Properties predicted by machine learning for real and hypothetical materials

Calculations on Ag3InSc2Mg [P4/mmm, tetragonal] with ML-DFT-r2SCAN yield a reflectance (650 nm) of 52.6 %.

Calculations on AlHf6N [R-3, rhombohedral] with ML-DFT-r2SCAN yield a reflectance (650 nm) of 52.8 %.

With ML-DFT-r2SCAN, we obtain for Ga2Pt2TiCa [P-3m1, trigonal] a reflectance (650 nm) of 49.3 %.

Calculations on InIrY [Cmcm, orthorhombic] with ML-DFT-r2SCAN yield a reflectance (650 nm) of 49.6 %.